formula	space group	theory	interband ε2 (0.5 eV)
Ga3SiSn28Ge2As14	Amm2, No. 38	ML-r2SCAN meta-GGA	8.6
Ca2Ni3Si2	Pmma, No. 51	ML-r2SCAN meta-GGA	54
Y2MnSiGe	P21/m, No. 11	ML-r2SCAN meta-GGA	30.0
CaHfTaIr2	I-4m2, No. 119	ML-r2SCAN meta-GGA	50
Mg2ScGa	P4/mmm, No. 123	ML-r2SCAN meta-GGA	40.6
TiPd4In3	P321, No. 150	ML-r2SCAN meta-GGA	63
InSi7Bi4As4	R-3m, No. 166	ML-r²SCAN+rVV10	19.6
Y2TiHf	P4/mmm	ML-r2SCAN meta-GGA	59
La12TaSn3Ge2	P4/nbm	ML-r2SCAN meta-GGA	66
Cu2TiMg	P63/mmc, No. 194	ML-r2SCAN meta-GGA	42.3
Fe8Ru4Rh3	P2/c, No. 13	ML-r2SCAN meta-GGA	91
RhPd3Sb2	Ibam, No. 72	ML-r2SCAN meta-GGA	48
Ir2MoH	P63/mmc	ML-r2SCAN meta-GGA	46
Sr2PtIn3	P-6m2, No. 187	ML-r2SCAN meta-GGA	37.5
Ti2PdN	R-3m, No. 166	ML-r2SCAN meta-GGA	67
Au5Si2	R-3m, No. 166	ML-r2SCAN meta-GGA	63
Ca3Au2Sb2	Cmmm	ML-r²SCAN+rVV10	10.1
Zn6Ga16CuNi2Rh8	Pmm2, No. 25	ML-r2SCAN meta-GGA	63
NbTe3	P21/m, No. 11	ML-r²SCAN+rVV10	19.9
SrPt	Cmcm, No. 63	ML-r2SCAN meta-GGA	25.4
Hf2GaC	P63/mmc, No. 194	ML-r²SCAN+rVV10	19.4
NiRuGaGe	F-43m	ML-r2SCAN meta-GGA	41.2
CoRuSiSb	R3, No. 146	ML-r2SCAN meta-GGA	24.1
BaNiNpSe3	Cmcm, No. 63	ML-r²SCAN+rVV10	7.8